Machine-learning estimates, not calculations

At the ML-estimated r2SCAN+rVV10 level, In(110) covered by LiZn(100) shows an interface separation energy of 1.51 J/m^2.
At the ML-estimated r2SCAN+rVV10 level, LaB6(111) covered by Zr(0001) shows an interface separation energy of 3.12 J/m^2.
According to ML-estimated r2SCAN+rVV10, Pmmn Cu3Sn(100) on I4/mcm Hf2Ge(112) has an interface separation energy of 2.88 J/m^2.
According to ML-estimated r2SCAN+rVV10, Cmcm TiSi2(001) on Fm-3m Pb(100) has an interface separation energy of 1.24 J/m^2.
At the ML-estimated r2SCAN+rVV10 level, Pm-3n V3Si(100) on I4/mmm Rb2CaH4(001) (remark: this method failed a lab check: work of separation) shows an interface separation energy of 1.14 J/m^2.
At the ML-estimated r2SCAN+rVV10 level, PdGe(111) covered by YB6(110) shows an interface separation energy of 2.41 J/m^2.
According to ML-estimated r2SCAN+rVV10, MnAl(001) covered by Nb3Se4(10-10) has an interface separation energy of 1.79 J/m^2.
According to ML-estimated r2SCAN+rVV10, Zr5Al3C(0001) covered by Be(0001) has an interface separation energy of 3.2 J/m^2.
At the ML-estimated r2SCAN+rVV10 level, Co2B(101) covered by ThRh3(100) shows an interface separation energy of 4.91 J/m^2.
According to ML-estimated r2SCAN+rVV10, GdNbO4(010) covered by HfSi2(001) (remark: this method failed a lab check: work of separation) has an interface separation energy of 1.28 J/m^2.
According to ML-estimated r2SCAN+rVV10, MgB9N(0001) covered by TlI(010) has an interface separation energy of 0.58 J/m^2.
According to ML-estimated r2SCAN+rVV10, Fm-3m CaO(100) on P-31m Li2ZrF6(10-10) has an interface separation energy of 0.75 J/m^2.
At the ML-estimated r2SCAN+rVV10 level, C2/m CoGe(001) on I-42m Cu2CdSiTe4(001) (remark: this method failed a lab check: work of separation) shows an interface separation energy of 1.58 J/m^2.
At the ML-estimated r2SCAN+rVV10 level, Ar(111) covered by Rh2S3(100) shows an interface separation energy of 0.16 J/m^2.
At the ML-estimated r2SCAN+rVV10 level, Ta(110) on Cu2O(111) (cuprite structure) (remark: this method failed a lab check: a work of adhesion's change between two substrates) shows a work of interfacial separation per unit area of 3.61 J/m^2.
According to ML-estimated r2SCAN+rVV10, I41/amd Sn(100) on Pnnm CrB4(100) has an interface separation energy of 3.05 J/m^2.
According to ML-estimated r2SCAN+rVV10, andalusite-type Al2SiO5(001) covered by Mg(0001) (remark: this method failed a lab check: a work of adhesion's change between two substrates) has a work of interfacial separation per unit area of 0.77 J/m^2.
According to ML-estimated r2SCAN+rVV10, SrHCl(001) covered by Al(110) (remark: this method failed a lab check: work of separation) has an interface separation energy of 0.26 J/m^2.
At the ML-estimated r2SCAN+rVV10 level, Ta4N5(100) covered by A15 W(111) shows an interface separation energy of 4.68 J/m^2.
At the ML-estimated r2SCAN+rVV10 level, Sr3P2O8(01-12) covered by Cs2ZrCl6(110) shows an interface separation energy of 0.37 J/m^2.
According to ML-estimated r2SCAN+rVV10, N-terminated ε-Fe2N-type Ta2N(−12−11) covered by V(110) (remark: this method has passed no lab check, and failed one on pairs that react) has a work of interfacial separation per unit area of 4.73 J/m^2.
According to ML-estimated r2SCAN+rVV10, Bi2Te2S(0001) covered by Cr5B3(112) (remark: this method failed a lab check: work of separation) has an interface separation energy of 2.42 J/m^2.
At the ML-estimated r2SCAN+rVV10 level, scheelite-type CaWO4(112) covered by Ca(111) (remark: this method failed a lab check: a work of adhesion's change between two substrates) shows a work of interfacial separation per unit area of 1.21 J/m^2.
According to ML-estimated r2SCAN+rVV10, NaAlF4(010) covered by Ru2Si(010) (remark: this method failed a lab check: work of separation) has an interface separation energy of 0.35 J/m^2.
At the ML-estimated r2SCAN+rVV10 level, P63/mmc Ti(10-10) on Pnma TiSi(001) shows an interface separation energy of 4.01 J/m^2.
According to ML-estimated r2SCAN+rVV10, CaGe2O5(10-1) covered by TaSb2(001) (remark: this method failed a lab check: work of separation) has an interface separation energy of 2.21 J/m^2.
At the ML-estimated r2SCAN+rVV10 level, SrTiO3(100) covered by NaF(100) shows an interface separation energy of 0.72 J/m^2.
According to ML-estimated r2SCAN+rVV10, PdCoO2(0001) covered by TiAl3(101) has an interface separation energy of 5.26 J/m^2.
According to ML-estimated r2SCAN+rVV10, NdSe(100) covered by SrNbO3(010) has an interface separation energy of 2.43 J/m^2.
According to ML-estimated r2SCAN+rVV10, Fm-3m YB12(110) on Pm-3m NbRh3(110) has an interface separation energy of 4.89 J/m^2.
At the ML-estimated r2SCAN+rVV10 level, TaS2(0001) covered by YNi2(110) shows an interface separation energy of 2.63 J/m^2.
At the ML-estimated r2SCAN+rVV10 level, Bi(0001) covered by body-centered cubic W(110) shows an interface separation energy of 1.5 J/m^2.